Estimated by a model fitted to DFT

crystal	theory	remark	work of separation W_sep [J/m^2]
Hf (0001) deposited on AgYTe2 (100)	ML-estimated r²SCAN+rVV10	this method failed a lab check: work of separation	2.11
CuAlTe2 (103) deposited on InS (101)	ML-estimated r²SCAN+rVV10	-	0.38
Fm-3m Ag(111) on R-3 CaSnF6(11-20)	ML-estimated r²SCAN+rVV10	this method failed a lab check: work of separation	0.47
P42/mnm RuO2(100) on P4/mbm Mo3B2(201)	ML-estimated r²SCAN+rVV10	-	3.88
HfIr3 (100) deposited on Ba3Nb2O8 (01-12)	ML-estimated r²SCAN+rVV10	this method failed a lab check: work of separation	1.43
SnTe (111) deposited on MgB4 (100)	ML-estimated r²SCAN+rVV10	-	0.68
Pd20Te7 (11-20) deposited on SrHg (100)	ML-estimated r²SCAN+rVV10	-	2.26
HoTl (100) deposited on YMg (110)	ML-estimated r²SCAN+rVV10	-	2.18
Pnma PdSi(101) on P-6m2 InSe(0001)	ML-estimated r²SCAN+rVV10	this method failed a lab check: work of separation	0.58
LuN (100) deposited on CdP2 (100)	ML-estimated r²SCAN+rVV10	-	0.74
ZrGe2 (010) deposited on NbTe2 (10-1)	ML-estimated r²SCAN+rVV10	-	1.25
CrSb (10-10) deposited on PdHg (111)	ML-estimated r²SCAN+rVV10	-	1.85
Ba3V2O8 (0001) deposited on InGaO3 (0001)	ML-estimated r²SCAN+rVV10	-	0.49
Pm-3n Mo3Ge(100) on P4/mbm Nb3Si2(100)	ML-estimated r²SCAN+rVV10	-	4.56
WB (001) deposited on Ba2In2O5 (100)	ML-estimated r²SCAN+rVV10	this method failed a lab check: work of separation	2.25
MoSi2 (001) deposited on TiRe (100)	ML-estimated r²SCAN+rVV10	-	6.93
Co2MnSn (110) deposited on Ti4O5 (101)	ML-estimated r²SCAN+rVV10	-	3.12
MoSi2 (001) deposited on Mo2C (111)	ML-estimated r²SCAN+rVV10	-	4.19
Pm-3m BaNbO3(110) on Fm-3m NdSe(100)	ML-estimated r²SCAN+rVV10	-	1.34
Al-terminated LiAlO2 (101)–Sc (0001) interface	ML-estimated r²SCAN+rVV10	this method failed a lab check: a work of adhesion's change between two substrates	2.55
Ti3InN (100) deposited on VN (100)	ML-estimated r²SCAN+rVV10	-	4.68
HfN (100) deposited on MnIr (112)	ML-estimated r²SCAN+rVV10	-	3.08
Fm-3m Al(100) on P6/mmm NdGa2(10-11)	ML-estimated r²SCAN+rVV10	-	1.99
MoP2 (111) deposited on LaCd (110)	ML-estimated r²SCAN+rVV10	-	2.46
I4/mcm Co2B(110) on P63/mcm Zr5Al3C(0001)	ML-estimated r²SCAN+rVV10	-	4.58
MoC (10-10) deposited on YAg (110)	ML-estimated r²SCAN+rVV10	-	3.39
Rh (100) deposited on V2C (110)	ML-estimated r²SCAN+rVV10	-	5.99
Pnma HfSi(210) on Pm-3m YbHg(110)	ML-estimated r²SCAN+rVV10	-	2.06
Sr2NBr (0001) deposited on Si (111)	ML-estimated r²SCAN+rVV10	-	0.88
V5Si3 (101) deposited on V2C (010)	ML-estimated r²SCAN+rVV10	-	5.42
Pm-3m PrHg(111) on P63/mmc Na3Sb(10-10)	ML-estimated r²SCAN+rVV10	this method failed a lab check: work of separation	0.95
In (110) deposited on Fe3Al (100)	ML-estimated r²SCAN+rVV10	-	2.43